These calculated values have been blurred a little, so none is exact.

For a system consisting of the Ti_Si–O_C center in 4H-silicon carbide, the approximate hybrid DFT (HSE06) E(1+/2+) - E_VBM is 1.6 eV.
Going by approximate r2SCAN+rVV10 with HSE06 band edges, the hole barrier from In4Sn3O12 into HfS2 for HfS2(0001) (P-3m1) with an In4Sn3O12(01-1) (P-1) overlayer should be -2.07 eV.
In the approximate DFT (r2SCAN) description of Zr migration by the interstitial mechanism in GeO2 (P3121, α-quartz, charge +4), the 3D migration energy E_m (upper bound) is about 1.16 eV.
Approximate DFT (r2SCAN) puts the impurity segregation energy (interface minus bulk Si0.25Ge0.75) for interstitial copper at the interface of germanium grown on (001)-oriented Si0.25Ge0.75 (1.59×10¹⁴ per cm²) (remark: another sort of site lies lower; the alloy is an ordered stand-in) at 0.0 eV.
Approximate hybrid DFT (HSE06) puts the pairing energy (positive if bound) for E_F = E_v + E_g/2 for the V_O–F_O center in rutile (titanium dioxide) (remark: sensitive to the host's soft mode; F_O–v_O(+3) may not be converged) at about -0.3 eV.
Here the Φ_Bn shift for the S-doped a-Ti0.50(Si,Ge)0.50/Si0.5Ge0.5 contact (sample 7, dopant on Ge site 2 in plane 1, with 2 Ge and 2 Si neighbors) is given by approximate r2SCAN (VASP, relaxed) as about -0.53 eV.
If approximate DFT (r2SCAN) is used for Te-doped Pt at 450 K, the resulting E_seg at the most stable site is about -0.63 eV.
Note that the approximate DFT (r2SCAN) E(3+/4+) - E_VBM for N on O's site next to Si on Y's site in cubic Y2O3 (Ia-3) is about 0.8 eV.
The short answer is that the approximate DFT (r2SCAN) lowest energy found at a separation of 4.78 Å relative to the nearest-neighbor pair (charge state +3) for the V_O–Si_In center in bixbyite indium(III) oxide is 1.35 eV.
In the approximate r2SCAN+rVV10 with HSE06 band edges description of Sr2PdO3(001) (Immm) with a Rb2O(111) (Fm-3m) overlayer, the hole barrier from Rb2O into Sr2PdO3 is about 0.75 eV.
Modelling 1L-MoTeS/1L-phosphorene with approximate r2SCAN+rVV10 with HSE06 band edges, one finds that the electron barrier from phosphorene into MoTeS is -0.8 eV.
For the change in band lineup (Al0.25Ga0.75N minus GaN) for Te replacing N at the interface between Al0.25Ga0.75N and the GaN(0001) substrate (2.85×10¹⁴ per cm²), the approximate DFT (r2SCAN) value is 0.1 eV.
For Al on Hf's site next to Mg on Hf's site in HfO2 (Pca21) (remark: the host may rearrange around Al_Hf–Mg_Hf(-1)), we find the approximate hybrid DFT (HSE06) metastable E_CBM - E(2-/1-) to be about 4.35 eV.
Turning to the In_Zn–In_Zn center in ZnO (zinc oxide), the approximate hybrid DFT (HSE06) pairing energy (positive if bound) for neutral defects amounts to -0.71 eV.
The table lists the approximate DFT (r2SCAN) E(4-/2-) - E_VBM for Si on Hf's site next to Sr on Hf's site in HfO2 (Pca21) (remark: some electrons of Si_Hf–Sr_Hf(-4) may be the host's own) as about 5.02 eV.
For indium occupying Ge or Si lattice sites at the interface of Si0.75Ge0.25 on (001)-oriented silicon (1.69×10¹⁴ per cm²) (remark: the alloy is an ordered stand-in), the energy change on moving the impurity from bulk silicon to the interface at the approximate hybrid DFT (HSE06) level of theory is about -0.21 eV.
[approximate HSE06+SOC] The electron barrier from In0.625Ga0.375As into InAs0.4375P0.5625 for In0.625Ga0.375As/InAs0.4375P0.5625 on InP(001) is about 0.25 eV.
